ML-DFT (r2SCAN) predicts that titanium dissolved at low concentration in Hf (hafnium metal) (space group P6_3/mmc) has a dissolution energy from the elemental solute of 0.2 eV.